Rough figures, taken from calculations and perturbed at random

We ran approximate HSE06 on Zn at a Ga site paired with an O vacancy in β-Ga2O3 and found that its Fermi-level-dependent binding energy at the conduction band's bottom is 0.59 eV.

When the Fe_Ga-V_N complex in wurtzite GaN is calculated with approximate HSE06, the complex binding energy, Fe_Ga(0) + v_N(+1) → Fe_Ga–v_N(+1) is 0.68 eV.

We ran approximate HSE06 on In at a site normally held by Hf directly beside the Mg_Hf substitutional defect in monoclinic HfO2 (P21/c) and found that its energy released by the reaction In_Hf(-1) + Mg_Hf(-2) → In_Hf–Mg_Hf(-3) is -0.1 eV.

We ran approximate HSE06 on Cl on O's site next to F on O's site in α-Al2O3 (R-3c) and found that its energy released by the reaction Cl_O(+1) + F_O(+1) → Cl_O–F_O(+2) is -0.22 eV.

When the S-on-N substitution and a vacant N site side by side in w-AlN is calculated with approximate HSE06, the binding energy (positive if they attract) (S_N(+1) + v_N(+2) → S_N–v_N(+3)) is -0.51 eV.

We ran approximate HSE06 on Mg on Si's site next to N on C's site in 4H-SiC (P63mc) and found that its binding energy of the complex formed via Mg_Si(0) + N_C(+1) → Mg_Si–N_C(+1) is 1.45 eV.

When the Cu_Ga-V_As pair in zinc-blende GaAs (F-43m) is calculated with approximate HSE06 (remark: v_As can rearrange into a lower defect), the binding energy for Cu_Ga(-2) + v_As(+1) → Cu_Ga–v_As(-1) is 1.47 eV.

We ran approximate HSE06 on W on Hf's site next to Y on Zr's site in Hf0.5Zr0.5O2 in hafnia's polar orthorhombic form, with Hf and Zr in alternate (001) planes and found that its neutral complex dissociation energy is 3.48 eV.